Output of a DFT surrogate (not simulated directly).

compound, symmetry, system, functional, remark, result
PtV2O2(BiO4)2, "P2_1/c, monoclinic", -, ML-r2SCAN+U and HSE06, -, high-frequency dielectric constant ε∞ 5.53
CsCaInCl6, P21, "neutral Ca vacancy, Ca-rich", ML-r2SCAN+rVV10, -, E_f 10.25 eV
Ge23.7Al9.6Sc2.7Ti2.3O44.5N17.3 glass, -, -, ML-r2SCAN, a learned potential made the glass, formation energy per atom -2.01 eV per atom
Co3Sn2S2, R-3m, (10-11) surface, ML-r2SCAN, -, work function 4.67 eV